A fitted model's guesses for known or invented materials (not simulated directly):

compound & functional & remark & φ$_{Bn}$ [eV] \\
\hline
PdCoO$_{2}$(0001) contact on RbMnF$_{3}$(110) & ML-r2SCAN+rVV10 with HSE06 band edges & this method failed a lab check & 2.88 \\
TaIr$_{3}$(111) contact on BaHfN$_{2}$(001) & ML-r2SCAN+rVV10 with HSE06 band edges & this method failed a lab check & 1.32 \\
P4/mmm BaNb4O6(001) on Pca21 PtGeSe(010) & ML-r2SCAN+rVV10 with HSE06 band edges & this method failed a lab check & 0.23 \\
MoSi$_{2}$(101) contact on BaF$_{2}$(110) & ML-r2SCAN+rVV10 with HSE06 band edges & this method failed a lab check & 3.56 \\
BaNb$_{4}$O$_{6}$(001) contact on ferroelectric orthorhombic ZrO$_{2}$(100) & ML-r2SCAN+rVV10 with HSE06 band edges & this method failed a lab check & 1.34 \\
YAg(111) contact on Ge$_{2}$Sb$_{2}$Te$_{5}$(0001) & ML-r2SCAN+rVV10 with HSE06 band edges & this method failed a lab check & 0.10 \\
CoGa(110) contact on CsHgF$_{3}$(110) & ML-r2SCAN+rVV10 with HSE06 band edges & this method failed a lab check & 0.29 \\
Sr(10$\bar{1}$0) contact on WS$_{2}$(0001) & ML-r2SCAN+rVV10 with HSE06 band edges & this method failed a lab check & 0.46 \\
Al(100) contact on HgF$_{2}$(100) & ML-r2SCAN+rVV10 with HSE06 band edges & this method failed a lab check & -0.19 \\
Ti$_{3}$AlC$_{2}$(0001) contact on Y$_{3}$TaO$_{7}$(010), fit 2 & ML-r2SCAN+rVV10 with HSE06 band edges & this method failed a lab check & 0.94 \\
F-43m NiMnSb(110) on Fd-3m Ge(100) & ML-r2SCAN+rVV10 with HSE06 band edges & this method failed a lab check & 0.65 \\
hexagonal La(0001) contact on PbTi$_{3}$O$_{7}$(001) & ML-r2SCAN+rVV10 with HSE06 band edges & this method failed a lab check & 0.38 \\